Estimated by a model fitted to DFT

[ML-estimated HSE06] alpha-Al2O3, Be interstitial and Hf substituting for Al side by side: charge-conserving binding energy for Hf_Al(-2) + Be_i(0) → Hf_Al–Be_i(-2) = 1.63 eV
[ML-estimated HSE06] wurtzite GaN, single F atom replacing N paired with Se at a site normally held by N at nearest-neighbour distance: binding energy (attraction positive) for F_N(0) + Se_N(+1) → F_N–Se_N(+1) = 0.71 eV
[ML-predicted HSE06] 4H-SiC (P63mc), B on the Si site paired with substitutional Mg on the Si sublattice (remark: shallow levels aren't counted): location of ε(-1/-2) above the valence band edge = 1.2 eV
[ML-predicted HSE06] beta-Si3N4 (P63/m), complex of substitutional lanthanum on the silicon sublattice and a titanium atom occupying a silicon site: binding energy of the pair in charge state -2 = -0.38 eV
[ML-predicted r2SCAN] GaP, interstitial As atom in the +1 charge state, zinc-blende: kinetic barrier to long-range diffusion = 0.61 eV
[ML-predicted HSE06] hafnon, HfSiO4, nearest-neighbour pair of a single S atom replacing O and substitutional Ta on the Hf site: fixed-charge binding energy (q = -1) = 0.85 eV
[ML-predicted HSE06] BAs (F-43m), molybdenum migration by the interstitial mechanism, zinc-blende, charge +2: diffusion barrier = 2.49 eV
[ML-estimated HSE06] monoclinic HfO2, first-neighbour pair formed by Li at a site normally held by Hf and interstitial Cr (remark: shallow levels aren't counted): transition level for +2/+1 relative to the VBM = 0.89 eV
[ML-estimated HSE06] β-Ga2O3, Co interstitial beside substitutional Li on the Ga sublattice: binding energy for Li_Ga(0) + Co_i(+2) → Li_Ga–Co_i(+2) = 1.38 eV
[ML-estimated HSE06] α-quartz SiO2, Li_i interstitial next to interstitial Na: binding energy associated with Li_i(-1) + Na_i(+1) → Li_i–Na_i(0) = 2.18 eV
[surrogate r2SCAN] monoclinic ZrO2, +1 state of interstitial Cr: activation energy for migration = 2.7 eV
[ML-predicted HSE06] bulk 2H-MoS2, Zr atom occupying a Mo site paired with interstitial H: E_B (neutral) = 2.04 eV
[ML-HSE06] CuAu-type InGaAs2, Al replacing an In atom paired with a Fe_Ga substitution, an ordered alloy: binding energy (positive if they attract) (Al_In(0) + Fe_Ga(-1) → Al_In–Fe_Ga(-1)) = 0 eV
[surrogate HSE06] MgO (Fm-3m), nearest-neighbor pair of lithium at a magnesium site and indium at a magnesium site (remark: shallow levels aren't counted): E(+1/0) − E_VBM = 0.01 eV
[surrogate HSE06] wurtzite AlN, substitutional As on the N sublattice paired with substitutional Cl on the N sublattice: charge-neutral pair binding energy = 0.3 eV
[ML-estimated HSE06] HfZrO4 (Pc), 1NN complex of one Mn atom in an interstitial position with an interstitial Fe atom, an ordered alloy: binding energy at E_F = mid-gap = 0.26 eV